Neural-network predictions for materials that may not exist (not simulated directly):

tetragonal BeCuSn₂As₄ in I4̄, no. 82 by ML-r2SCAN meta-GGA → highest polar longitudinal frequency 479 cm-1
tetragonal CaRuInP in P4/nmm, no. 129 by ML-r2SCAN+rVV10 → permittivity at 633 nm (ε2) 12
triclinic Hf₂Sn₄H₉N₆O₁₂ in P1̄, no. 2 by ML-r2SCAN + spin-orbit coupling → conduction spin splitting coefficient α 0.000 eV Å
tetragonal Mn₂Sb in I4/mmm, no. 139 by ML-r2SCAN meta-GGA → states at Fermi level 0.45 per eV per atom
hexagonal ZrMoCAs in P6₃mc, no. 186 by ML-r2SCAN meta-GGA → lowest plasmon 21 eV
tetragonal Ag₃CuCs₄Te₈ in P4̄, no. 81 by ML-r2SCAN+rVV10 → distance to the next conduction band 0.2 eV
Sr2CoH6 in Fm-3m by ML-r2SCAN meta-GGA → interband ε2 (2 eV) 0.36
In2O3 in R-3c, interstitial Cu by ML-r2SCAN, against HSE06's band edges → defect's deepest level, from the nearer band edge 0.9 eV
η-carbide-type Hf₄Co₂N by ML-r2SCAN meta-GGA → widest phonon gap 214 cm-1
trigonal MgZr₂Co₃ in P3̄m1, no. 164 by ML-r2SCAN meta-GGA → magnetisation 0.18 T
KTaSe2 in P63/mmc, at 300 K by ML-r2SCAN meta-GGA → lattice thermal conductivity (c) 4 W/(m K)
monoclinic CsZnScTe₃ in Cm, no. 8 by ML-r2SCAN+rVV10 shifted to the HSE06 gap → refractive index at 589 nm (along c) 3.1